# Surrogate-model predictions for real and hypothetical materials (not calculations)

With ML-r2SCAN+U+rVV10, we obtain for Cl3CsIn (space group C2/c) a bulk modulus of 17.0 GPa.
With ML-r2SCAN, we obtain for Gd2N3Ni (space group Immm) a bulk modulus of 175 GPa.